Estimates for ideal, clean interfaces

ML-predicted r2SCAN+rVV10 predicts that monoclinic Ni3Sn4(001) grown on bcc Na(110) has a work of separation of 1.1 J/m².